Approximate values from a learned model for possibly hypothetical materials:

At the ML-PBEsol level, the (221) surface of Ba10In4Bi4TeSe (Pm-3m) shows a work function of 2.66 eV.

At the ML-r²SCAN level, the (01-11) Cu2AgAl surface (P-3m1) shows a work function of 4.46 eV.

At the ML-r²SCAN level, the (012) RuCuCr3Ca3 surface (Pmmm) shows a work function of 2.95 eV.

At the ML-r²SCAN+rVV10 level, the (10-10) InPtRb3 surface (P-6m2) shows a work function of 2.02 eV.

According to ML-PBEsol, the (01-15) Nb2TaN2 surface (R-3m) has a work function of 3.78 eV.

At the ML-r²SCAN level, the (001) surface of BaCoMgGe2 (I-4m2) shows a work function of 1.62 eV.

At the ML-r²SCAN level, the (211) TiSi2CS surface (P-43m) shows a work function of 4.57 eV.

At the ML-r²SCAN level, the (211) Rh5Hf4Y surface (P4/mmm) shows a work function of 3.62 eV.